Machine-learning estimates, not calculations

- Cd(0001) on VN(110) (rock salt structure): ML-predicted r2SCAN+rVV10 (remark: this method has passed no lab check, and failed one on pairs that react) separation work 1.5 J m⁻²